Neural-network predictions for materials that may not exist (not simulated directly)

[ML-r²SCAN] amorphous Ta53Si28Zr19 oxide (remark: a learned potential made the glass): zero-frequency dielectric constant = 13